Estimates, from a fitted model

# ML-estimated highest optical phonon frequency [THz]; ML-estimated formation enthalpy [eV/atom]; ML-estimated Debye temperature [K]; ML-estimated melting temperature [K]
Ge3Lu = 6.6, -0.48, 290, 1229
ZnB2O4 (zinc metaborate) (Fd-3m) = 34, -2.53, 780, 1618
La13O20 = 13, -3.73, 340, 2536
Hf3N12Sr4V2Zn3 = 24, -1.19, 400, 1855
PH7C2O2 = 94, -0.53, 310, 344
GaK3O3 = 19, -1.91, 310, 1182
AuB6Sc2 = 28, -0.74, 720, 2492
AlI3O9 = 26, -0.88, 280, 755